Machine-learning estimates, not calculations

We ran ML-estimated r2SCAN+rVV10 on palmierite-type Ba3V2O8(0001) deposited on rhombohedral ZnTiO3(0001) and found that its work of separation is 1.17 J/m². When Pbcn Mo2C(111) on I4/mmm VNi3(001) is calculated with ML-estimated r2SCAN+rVV10, the work of separation is 4.85 J/m². We ran ML-estimated r2SCAN+rVV10 on body-centered cubic Ta(100) deposited on C49 ZrSi2(001) and found that its work of separation is 3.89 J/m². We ran ML-estimated r2SCAN+rVV10 on cubic Ba3SnO(111) deposited on α-CaF2(111) (remark: this method failed a lab check: work of separation) and found that its work of separation is 0.72 J/m². We ran ML-estimated r2SCAN+rVV10 on chalcopyrite CuBS2(101) deposited on trirutile MgSb2O6(001) and found that its work of separation is 1.18 J/m². When cubic AcH2(110) deposited on skutterudite IrAs3(110) is calculated with ML-estimated r2SCAN+rVV10 (remark: this method failed a lab check: work of separation), the work of separation is 2.34 J/m². We ran ML-estimated r2SCAN+rVV10 on hexagonal Pd2Ge(10-10) deposited on tetragonal Na2HgO2(001) (remark: this method failed a lab check: work of separation) and found that its work of separation is 0.86 J/m². We ran ML-estimated r2SCAN+rVV10 on tetragonal Nb3Si2(111) deposited on B2 YbIn(100) and found that its work of separation is 2.72 J/m². We ran ML-estimated r2SCAN+rVV10 on orthorhombic V3B4(112) deposited on hexagonal LaCu2(10-11) and found that its work of separation is 3.05 J/m². When Au(001)/CrB-structured VB(101) is calculated with ML-estimated r2SCAN+rVV10 (remark: this method has passed no lab check, and failed one on pairs that react), the work of separation is 2.9 J/m². When rutile-type IrO2(110) deposited on bcc Cs(100) is calculated with ML-estimated r2SCAN+rVV10, the work of separation is 1.94 J/m². When cubic antiperovskite Sr3BiN(110) deposited on tetragonal CdZnTe2(112) [zincblende (110)] is calculated with ML-estimated r2SCAN+rVV10, the work of separation is 0.7 J/m². We ran ML-estimated r2SCAN+rVV10 on tetragonal KAgO(101) deposited on orthorhombic SiSe2(100) and found that its work of separation is 0.31 J/m². We ran ML-estimated r2SCAN+rVV10 on cubic BaNbO3(110) deposited on orthorhombic HfGeTe4(010) (remark: this method failed a lab check: work of separation) and found that its work of separation is 1.32 J/m². We ran ML-estimated r2SCAN+rVV10 on R-3m SrZrN2(10-14) on Fd-3m Ge(110) and found that its work of separation is 1.12 J/m². We ran ML-estimated r2SCAN+rVV10 on B2 NdHg(100) deposited on hexagonal Pd2Ge(10-10) and found that its work of separation is 3.25 J/m².